monoclinic NbVCo₂Si₂ (space group Pm, #6), B_Si
functional: ML-HSE06
remark: further charges may be stable
transition level above valence band (0/-1): 0.17 eV

orthorhombic zirconium tungstate phosphate, Si_Zr
functional: ML-r2SCAN with HSE06 band edges
remark: further charges may be stable
transition level above valence band (0/-1): 4.79 eV

Ag3PS4 (space group Pmn21), N on S's site
functional: ML-r2SCAN with HSE06 band edges
remark: further charges may be stable
transition level above valence band (0/-1): 0.39 eV

tetragonal AgMg₂AlSe₄ (space group I4̄2m, #121), Sc_Al
functional: ML-r2SCAN+rVV10 with HSE06 band edges
remark: further charges may be stable
transition level above valence band (0/-1): 3.15 eV

tetragonal TiSn₂O₄ (space group P4₂/mbc, #135), Al_Ti
functional: ML-r2SCAN with HSE06 band edges
remark: further charges may be stable
transition level above valence band (0/-1): 0.23 eV

orthorhombic ZnSnP₁₄ (space group Pnma, #62), Se_P
functional: ML-r2SCAN with HSE06 band edges
remark: further charges may be stable
transition level above valence band (0/-1): 1.52 eV

orthorhombic MgZn₂O₃ (space group Imm2, #44), Li_Mg
functional: ML-r2SCAN with HSE06 band edges
remark: further charges may be stable
transition level above valence band (0/-1): 0.87 eV

tetragonal VO(AsO₄) (vanadyl arsenate) (space group P4/n, #85), N_O
functional: ML-HSE06
remark: further charges may be stable
transition level above valence band (0/-1): 2.03 eV

SbAsO3 (space group P21/c), interstitial H
functional: ML-DD-RSH-CAM
remark: further charges may be stable
transition level above valence band (0/-1): 3.97 eV

wolframite-type indium orthoniobate, N_O
functional: ML-HSE06
remark: further charges may be stable
transition level above valence band (0/-1): 2.12 eV

PtS (space group P42/m), O on S's site
functional: ML-r2SCAN with HSE06 band edges
remark: further charges may be stable
transition level above valence band (0/-1): 1.36 eV

orthorhombic CsCeZnTe₃ (space group Cmcm, #63), Al_Zn
functional: ML-HSE06
remark: further charges may be stable
transition level above valence band (0/-1): 2.07 eV

Ra2ZnBi2 (space group Ibam), Mg on Ra's site
functional: ML-HSE06
remark: further charges may be stable
transition level above valence band (0/-1): 0.69 eV

orthorhombic ordered Mg₀.₁₂₅Zn₀.₈₇₅Se (space group Cmc2₁, #36), Se_Mg
functional: ML-r2SCAN with HSE06 band edges
remark: further charges may be stable
transition level above valence band (0/-1): 1.92 eV

spinel magnesium orthogermanate, Ga_Ge
functional: ML-r2SCAN with HSE06 band edges
remark: further charges may be stable
transition level above valence band (0/-1): 1.74 eV

tetragonal ordered Ga₀.₇₅Al₀.₂₅P (space group I4̄2m, #121), Mg_Al
functional: ML-r2SCAN with HSE06 band edges
remark: further charges may be stable
transition level above valence band (0/-1): 0.05 eV